| Compound | Symmetry | Case | Method | Result |
|---|---|---|---|---|
| (001) LaSr3Zn4 surface | P4/mmm | - | an ML model of the study of adsorption in HSE06+D4 (starting from r²SCAN's structures) | adsorption energy of HCOO by HSE06+D4 -3.4 eV |
| (001) B4Pt4Zn surface | Immm | - | ML-r2SCAN | adsorption energy of H2O by r2SCAN -0.7 eV |
| (131) In2Ti surface | Cmmm | - | ML-r2SCAN | adsorption energy of CH3 by r2SCAN 0.2 eV |
| TiTa2W2Mo4 | C2/m | (100) surface | ML-RPBE | adsorption energy of HCOO by RPBE -2.7 eV |
| (110) Pt2TaY surface | Fm-3m | - | ML-RPBE | adsorption energy of N by RPBE -1.8 eV |
| (010) B3CuNb3 surface | Cmcm | - | ML-r2SCAN | adsorption energy of F by r2SCAN -2.4 eV |
| (010) Rh4ScY2Zn surface | Cmmm | - | ML-RPBE | adsorption energy of N by RPBE -0.3 eV |
| (10-11) Fe3GaLa surface | R-3m | - | ML-r2SCAN | adsorption energy of O by r2SCAN -2.1 eV |
| (001) Ga2SmZr2 surface | I4/mmm | - | ML-RPBE | adsorption energy of C by RPBE 2.0 eV |
| (110) CaO6Ti4 surface | Cmcm | - | ML-RPBE | adsorption energy of OH by RPBE -1.9 eV |
| (101) La8N3V4 surface | C2/m | - | ML-RPBE | adsorption energy of H by RPBE -0.9 eV |
| (100) BaIrO3 surface | Pnma | - | ML-RPBE | adsorption energy of H by RPBE -0.9 eV |
| (100) HfNi4Sb4Zr2 surface | P-42m | - | ML-RPBE | adsorption energy of CH3 by RPBE 0.4 eV |
| (0001) MgNi3Te8 surface | R-3m | - | ML-RPBE | adsorption energy of C by RPBE 4.6 eV |
| (30-31) P2SnTa3 surface | P63/mmc | - | ML-RPBE | adsorption energy of N by RPBE -1.3 eV |
| GaFe2B4 | Immm | (112) surface | ML-RPBE | adsorption energy of N by RPBE -0.3 eV |
| CaGaAlS4 | Cmcm | (110) surface | an ML model of the study of adsorption in HSE06+D4 (starting from r²SCAN's structures) | adsorption energy of CH3 by HSE06+D4 1.4 eV |
| (001) Pt2Th surface | I4/mmm | - | ML-r2SCAN | adsorption energy of OH by r2SCAN -1.0 eV |
| (102) AuCaPd2 surface | P4/mmm | - | ML-RPBE | adsorption energy of O by RPBE 0.9 eV |
| CaFe4Mg8 | I4/mmm | (001) surface | ML-RPBE | adsorption energy of O by RPBE -1.8 eV |
| (010) Ba3Pt surface | Cmmm | - | ML-RPBE | adsorption energy of O by RPBE -1.9 eV |
| (001) Hf2Pd5Pr surface | I4/mmm | - | an ML model of the study of adsorption in HSE06+D4 (starting from r²SCAN's structures) | adsorption energy of NH3 by HSE06+D4 -1.0 eV |
| (101) AgCd2Sn2 surface | I41/amd | - | ML-RPBE | adsorption energy of N by RPBE 1.5 eV |
| (010) AsBe8P12Sb3Si8 surface | P-1 | - | ML-RPBE | adsorption energy of CO by RPBE -0.6 eV |